{"compound": "I4/m Ga2Te5(121) on I-42m Zr3GeO8(001)", "method": "ML-r2SCAN+rVV10 with HSE06 band edges", "conduction band discontinuity ΔEc (positive if higher in Ga2Te5) [eV]": -0.86}